These calculated values have been blurred a little, so none is exact

4H-SiC in P63mc, B on C's site next to Ga on Si's site by approximate HSE06 => -1/-2 thermodynamic level (from VBM) 2.16 eV
BN, interstitially diffusing Be [+2], zinc-blende by approximate r2SCAN => migration enthalpy (in all three dimensions) 2.04 eV
diamond cubic Si, Cl at an interstitial site paired with Sn occupying one Si site at nearest-neighbour distance by approximate HSE06 (remark: Sn_Si–Cl_i(+1) is lower with its parts further apart) => binding energy (positive if they attract) (Sn_Si(0) + Cl_i(+1) → Sn_Si–Cl_i(+1)) 0.27 eV
wurtzite GaN, P_N-V_Ga pair by approximate HSE06 (remark: P_N–v_Ga(0) can rearrange into a lower defect; P_N–v_Ga can rearrange into a lower defect) => 0/-1 thermodynamic level (from VBM) 1.31 eV
TiC in Fm-3m, O migration by the vacancy mechanism, rock-salt, on C's site, paired with a vacancy of C by approximate r2SCAN => diffusion barrier (in all three dimensions) 3.55 eV
YOF in R-3m, Br interstitial, q = -1, rhombohedral by approximate r2SCAN (remark: In r2SCAN a form with the displaced host atom further from the guest, or the host further rearranged, lies up to 0.3 eV below the lowest compact form) => hopping barrier for long-range diffusion (within the (0 0 1) plane) 1.13 eV
monoclinic ZrO2, interstitial H next to interstitial O by approximate HSE06 => binding energy for E_F pinned at mid-gap 0.77 eV
β-Ga2O3, N on O's site next to Si on Ga's site by approximate HSE06 => +1/0 thermodynamic level (from VBM) 2.13 eV
zinc-blende GaAs, B_Ga–V_Ga pair in charge state -3 by approximate HSE06 => migration energy (in all three dimensions) 3.31 eV
wurtzite ZnO in P63mc, nearest-neighbour pair of one Sn atom in place of a host Zn atom and Ag at a site normally held by Zn by approximate HSE06 => transition level for +2/+1 relative to the VBM 0.77 eV
α-Al2O3, nearest-neighbour pair of a single Y atom replacing Al and Y on the Al sublattice by approximate HSE06 => energy released by the reaction Y_Al(0) + Y_Al(0) → Y_Al–Y_Al(0) 0.24 eV
2H-AlN, complex of the Li_Al substitutional defect and one Zn atom in place of a host Al atom at nearest-neighbour separation by approximate HSE06 => stabilization energy of the pair in Li_Al(0) + Zn_Al(0) → Li_Al–Zn_Al(0) 0.62 eV